compound; symmetry; system; theory; remark; result
Pnma NdRhO3(100) on F-43m AlSb(110); -; -; ML-r2SCAN+rVV10 with HSE06 band edges; 4f levels left out; valence band lineup (NdRhO3 measured from AlSb) -1.0 eV
In0.0625Al0.5Ga0.4375As/Si0.46875Ge0.5Sn0.03125 heterojunction on GaAs(110); -; -; ML-HSE06+SOC; this method failed a lab check; valence band lineup (In0.0625Al0.5Ga0.4375As measured from Si0.46875Ge0.5Sn0.03125) -0.5 eV
PbSnO3/KSb0.5Nb0.5O3 heterojunction on LaScO3(001); -; -; an ML model of a dielectric-dependent hybrid+SOC; this method failed a lab check; valence band lineup (PbSnO3 measured from KNb0.5Sb0.5O3) 0.7 eV
Eu3Mn3N5; P-1; -; ML-r2SCAN; -; shear modulus μ 58 GPa
ML BiOCl/Al(100) interface; -; -; ML-r2SCAN+rVV10 with HSE06 band edges; this method failed a lab check; Schottky barrier to the conduction band -0.2 eV
Ga2(HPO3)3; P63/m; (30-31) surface; ML-r2SCAN; -; valence band maximum below the vacuum level 7.5 eV
fluorite-type CoSi2(110) with a Pb(111) overlayer; -; -; ML-r2SCAN+rVV10; this method failed a lab check; ideal work of separation (W_sep) 1.6 J m-2
Sr4Zn2As2Se3; P-3m1; neutral Se vacancy, Se-rich; ML-r2SCAN+rVV10; -; E_form 5.1 eV
amorphous Al47Zr44Ta9 oxide; -; -; ML-r2SCAN+rVV10; a learned potential made the glass; material density 4.9 g cm⁻³
glassy SiMgTiOx (Si:Mg:Ti = 41:37:22); -; -; an ML model of a learned potential; -; mass density ρm 2.9 g cm⁻³
ML WSSe (S side down)/Ag(111) interface; -; -; ML-r2SCAN+rVV10 with HSE06 band edges; this method failed a lab check; Schottky barrier to the conduction band 0.3 eV
BiLiSe4Sn; P4/nnc, tetragonal; -; ML-r2SCAN+rVV10; -; shear modulus μ 14 GPa
C2LaSc; Pm, monoclinic; -; ML-r2SCAN; -; room-temperature resistivity 79 uOhm cm
La4TeBi2; I-42d; -; ML-r2SCAN+rVV10; -; ωp 1.7 eV
Zr3Ru on amorphous Al2O3; -; -; ML-r2SCAN; a learned potential made the glass; unrelaxed work of separation 3.4 J m-2
P4/mmm TaRu(101) on Pmc21 ScAlN2(100) [wurtzite (11-20)]; -; -; ML-r2SCAN+rVV10 with HSE06 band edges; this method failed a lab check; Schottky barrier to the conduction band 1.7 eV